Neural-network predictions for known or invented materials (not simulated directly):

## Bi<sub>2</sub>F<sub>9</sub>Fr<sub>3</sub> in No. 150
ML-r2SCAN results
effective mass (holes): 1.51 m0

## CaO<sub>6</sub>Si<sub>2</sub>Sn in No. 15
ML-r2SCAN results
effective mass (holes): 3.6 m0